the interface between AlPb and a-HfO2 was studied in ML-r2SCAN (remark: a learned potential made the glass), where its work of adhesion Wad for rigid separation equals 1.13 J m-2.
CrOBr in bilayer form was studied in ML-r2SCAN+rVV10 (remark: this method failed a lab check), where its interlayer separation energy equals 0.251 J m-2.
Within ML-r2SCAN+rVV10, Ca2Rh3P in R-3m is found to have a K0 of 139 GPa.
cubic ZrRu (110) on an orthorhombic LaGaO3 (001) substrate, fit 2 was studied in ML-r2SCAN+rVV10 (remark: this method failed a lab check), where its work of interfacial separation equals 2.71 J m-2.